Properties predicted by machine learning for possibly hypothetical materials:

When Pm-3m RbAu(110) on Pnma SrY2O4(001), fit 2 is calculated with ML-r2SCAN+rVV10 with HSE06 band edges, the barrier height for holes going from RbAu to SrY₂O₄ is 2.5 eV.